Rough figures, taken from calculations and perturbed at random

{"compound": "silicon-I", "system": "nearest-neighbor Te_Si–Sn_Si pair", "method": "approximate HSE06", "transition level above valence band (+1/0) [eV]": 0.74}
{"compound": "wurtzite gallium nitride", "space_group": "P63mc", "system": "nearest-neighbor Li_Ga–B_Ga pair", "method": "approximate HSE06", "transition level above valence band (-1/-2) [eV]": 1.82}
{"compound": "monoclinic HfO2", "space_group": "P21/c", "system": "Nb on Hf's site next to S on O's site", "method": "approximate HSE06", "remark": "Nb_Hf–S_O(+7) may not be converged; a level of Nb_Hf–S_O may be missing", "transition level above valence band (+7/+5) [eV]": 0.62}
{"compound": "β-gallium(III) oxide", "system": "nearest-neighbor Sn_Ga–Li_Ga pair", "method": "approximate HSE06", "transition level above valence band (+2/+1) [eV]": 0.86}
{"compound": "alpha-quartz silica", "system": "nearest-neighbor P_Si–F_O pair", "method": "approximate HSE06", "remark": "F_O–P_Si(+2) may not be converged", "transition level above valence band (+2/0) [eV]": 2.94}
{"compound": "zircon-type ZrSiO4", "system": "nearest-neighbor V_Si–V_O pair", "method": "approximate HSE06", "remark": "the host may rearrange around v_O–v_Si(+1); v_O–v_Si can rearrange into a lower defect", "transition level above valence band (+1/-2) [eV]": 2.43}
{"compound": "alpha-aluminum oxide", "space_group": "R-3c", "system": "nearest-neighbor Y_Al–Ca_Al pair", "method": "approximate HSE06", "transition level above valence band (0/-1) [eV]": 1.33}
{"compound": "bixbyite In2O3", "space_group": "Ia-3", "system": "Sn on In's site next to Zn on In's site", "method": "approximate HSE06", "transition level above valence band (+1/0) [eV]": 0.62}
{"compound": "beta-silicon nitride", "system": "nearest-neighbor P_Si–Ge_Si pair", "method": "approximate HSE06", "transition level above valence band (+1/-1) [eV]": 4.1}
{"compound": "wurtzite AlN", "space_group": "P63mc", "system": "Zn on Al's site next to a vacancy of Al", "method": "approximate HSE06", "remark": "Zn_Al–v_Al can rearrange into a lower defect", "transition level above valence band (0/-1) [eV]": 1.62}
{"compound": "hafnon (hafnium silicate)", "system": "N_O defect", "method": "approximate HSE06", "remark": "N_O(+5) may not be converged; the host may rearrange around N_O(+5)", "transition level above valence band (+5/+2) [eV]": 0.79}
{"compound": "monoclinic zirconium dioxide", "system": "nearest-neighbor V_Zr–Ge_Zr pair", "method": "approximate HSE06", "remark": "Ge_Zr–v_Zr(-4) may not be converged; Ge_Zr–v_Zr(-6) may not be converged", "transition level above valence band (-4/-6) [eV]": 4.28}
{"compound": "2H-WSe2", "space_group": "P63/mmc", "system": "vacancy of Se next to a vacancy of W", "method": "approximate HSE06", "remark": "v_Se–v_W(-3) may not be converged; the host may rearrange around v_Se–v_W(-2)", "transition level above valence band (-2/-3) [eV]": 1.09}
{"compound": "rhombohedral LAO", "space_group": "R-3c", "system": "nearest-neighbor V_La–F_O pair", "method": "approximate HSE06", "transition level above valence band (+1/0) [eV]": -0.03}
{"compound": "zinc-blende InP", "space_group": "F-43m", "system": "Cd on In's site next to P on In's site", "method": "approximate HSE06", "transition level above valence band (+1/0) [eV]": 1.81}
{"compound": "molybdenite (molybdenum disulphide)", "space_group": "P63/mmc", "system": "nearest-neighbor Cl_S–C_S pair", "method": "approximate HSE06", "transition level above valence band (0/-1) [eV]": 1.31}